1. TeGa₂ (010) surface (space group Cmmm, No. 65): ML-DFT-r2SCAN specific surface energy 0.22 J/m^2
2. CsK₂CuO₂ (space group I4/mmm, No. 139): ML-DFT-HSE06 predicted bandgap energy 2.97 eV
3. Ge₂ON₂(110) [Cmc2₁]/Cu₂ZnSnS₄(100) [I4̄] stack: ML-r²SCAN+rVV10 with HSE06 band edges valence band offset ΔE_v (positive if lower in Cu₂ZnSnS₄) -2.08 eV
4. Ca₆Y₅Al₄AgAu₄ (space group C2/m, No. 12): ML-DFT-r2SCAN shear modulus G 25.0 GPa
5. Sr₅Ta₆O₂₀ (space group P2₁, No. 4): ML-r²SCAN+rVV10 hole effective mass m_p* 4.9 m₀
6. Na₅TiCrO₈ (space group P4̄, No. 81): ML-DFT-r2SCAN ΔH_f -2.11 eV/atom
7. FeSnSe3 (space group P21/m): ML-DFT-HSE06 predicted bandgap energy 0.03 eV
8. Zr4CPo (space group P2/m), (20-1) surface: ML-DFT-r2SCAN workfunction 3.74 eV
9. AgMgBeAlTe₄ (space group Pc, No. 7), for T = 300 K: ML-r²SCAN+rVV10 lattice thermal conductivity κ_l in the absence of isotopic disorder 3.4 W/m·K
10. AgNiBi2O8 (space group C2/m): ML-r²SCAN+U hole effective mass m_p* 2.24 m₀
11. RbBa₃Ca₂Mg₆Pt₄Au₈ (space group Aea2, No. 41): ML-DFT-r2SCAN plasma energy ħω_p 3.32 eV
12. TlAgCoCl₄ (space group P2₁/m, No. 11): ML-DFT-HSE06 predicted bandgap energy 3.93 eV